{"formula": "Mg16Nb31SbO96", "sg": "P1", "xc": "ML-r2SCAN", "remark": "without LO-TO splitting", "highest zone-center phonon frequency [cm⁻¹]": 896}
{"formula": "NaRa7Fe2Ti3Nb3O24", "sg": "P-1", "xc": "ML-PBEsol+U", "remark": "without LO-TO splitting", "highest zone-center phonon frequency [cm⁻¹]": 800}
{"formula": "orthorhombic Ca2Cu3Sb3O8", "sg": "Amm2, No. 38", "xc": "ML-r2SCAN", "remark": "without LO-TO splitting", "highest zone-center phonon frequency [cm⁻¹]": 721}
{"formula": "trigonal Pt2BiTe6", "sg": "P-3, No. 147", "xc": "ML-r2SCAN+rVV10", "remark": "without LO-TO splitting", "highest zone-center phonon frequency [cm⁻¹]": 167}
{"formula": "rhombohedral Pt3MoO8", "sg": "R-3m, No. 166", "xc": "ML-r2SCAN+rVV10", "remark": "without LO-TO splitting", "highest zone-center phonon frequency [cm⁻¹]": 655}
{"formula": "orthorhombic CaEuHoTaO6", "sg": "Fmm2, No. 42", "xc": "ML-r2SCAN", "remark": "without LO-TO splitting", "highest zone-center phonon frequency [cm⁻¹]": 776}
{"formula": "monoclinic BaFeF5", "sg": "P21/c, No. 14", "xc": "ML-r2SCAN+U", "remark": "without LO-TO splitting", "highest zone-center phonon frequency [cm⁻¹]": 577}
{"formula": "orthorhombic SrY2Se4", "sg": "Cmcm, No. 63", "xc": "ML-r2SCAN+rVV10", "remark": "without LO-TO splitting", "highest zone-center phonon frequency [cm⁻¹]": 237}
{"formula": "Al2SiTe", "sg": "I-42d", "xc": "ML-HSE06", "remark": "without LO-TO splitting", "highest zone-center phonon frequency [cm⁻¹]": 471}
{"formula": "rhombohedral Ti2Pt3Zn2", "sg": "R-3m, No. 166", "xc": "ML-r2SCAN", "remark": "without LO-TO splitting", "highest zone-center phonon frequency [cm⁻¹]": 273}
{"formula": "triclinic CuV2Te2O10", "sg": "P-1, No. 2", "xc": "ML-r2SCAN", "remark": "without LO-TO splitting", "highest zone-center phonon frequency [cm⁻¹]": 882}
{"formula": "NiAs2Se6", "sg": "R3", "xc": "ML-r2SCAN+rVV10", "remark": "without LO-TO splitting", "highest zone-center phonon frequency [cm⁻¹]": 294}